Calculated results with some random noise added

polar orthorhombic HfO2 in Pca21, no. 29, vacancy–Mg defect pair (V_{O}–Mg_{Hf})
functional: approximate HSE
remark: the host may rearrange around Mg_Hf(0)
binding energy (positive if they attract) (between neutral defects): 6.66 eV

Si, B–Al defect pair (B_{Si}–Al_{Si})
functional: approximate HSE
binding energy (positive if they attract) (Fermi level at mid-gap): -0.04 eV